A Li substitutional on Sr in SrMoO₄ (P2₁/c) was studied in ML-r2SCAN with HSE06 band edges (remark: further charges may be stable), where its acceptor ionization energy (-/0) equals 1.6 eV.
Ba₁₂In₁₂FeCu₃ (C2/m) was studied in ML-r2SCAN meta-GGA, where its heat of formation equals -0.4 eV atom⁻¹.
Within ML-r2SCAN+rVV10, LaYCu₂Bi₄ (P4mm) is found to have an estimated energy band gap of 0.0 eV.
Within ML-r2SCAN meta-GGA, Cs₂₈HgSr₇P₁₄ (R3̄) (temperature: 300) is found to have an isotope-pure κph at room temperature, averaged over directions (BTE, r2SCAN) of 0.31 W m⁻¹ K⁻¹.
Within ML-r2SCAN meta-GGA, amorphous Al47Ni39Hf11Sc3 oxide (remark: a learned potential made the glass) is found to have a total dielectric constant (electronic + ionic) of 12.
a MgAl₂C₂(101̄1)/LuPO₄(110) junction was studied in ML-r2SCAN+rVV10 with HSE06 band edges, where its hole barrier from the film into the substrate equals 5.0 eV.
amorphous 84ZrO₂·16HfO₂ was studied in ML-r2SCAN+rVV10 (remark: a learned potential made the glass), where its density (d) equals 6.2 g/cm^3.
the CdTe(001)–Nb₂AlC interface was studied in ML-r2SCAN meta-GGA, where its interfacial energy equals 0.5 J/m².